compound  symmetry  theory  equivalent Debye temperature for the first phonon frequency moment [K]
LaTiWO6  P21, #4  ML-DFT-r2SCAN  675
SrTa2O8  C2/m  ML-DFT-r2SCAN  692
MgSn  R-3m, #166  ML-DFT-r2SCAN  262
YNiAl3  Cmmm  ML-DFT-r2SCAN  430
CaAg2SiS4  I222  ML-DFT-r2SCAN  383
Ti7Fe28Si10Ni14Ge7  P-4m2, #115  ML-DFT-r2SCAN  450
SrCaV2O7  Pnma, #62  ML-DFT-r2SCAN  722
KLi3Cd2Si2S8  P-1, #2  ML-DFT-r2SCAN  470
Ba2EuPO6  C2/c, #15  ML-DFT-r2SCAN  658
AlCrSe4  C2/m, #12  ML-r²SCAN+rVV10  329
Ba4BiAsSe  I4mm  ML-r²SCAN+rVV10  156
YAsS3  P3m1, #156  ML-r²SCAN+rVV10  369
Ni2HgSnTeS3  Cm, #8  ML-r²SCAN+rVV10  326
Ca4Ta2O9  P-3c1, #165  ML-DFT-r2SCAN  660
Li4V3Ni2Mo3  P4/mmm, #123  ML-DFT-r2SCAN  478
Sc2SiO5  I41/amd, #141  ML-DFT-r2SCAN  846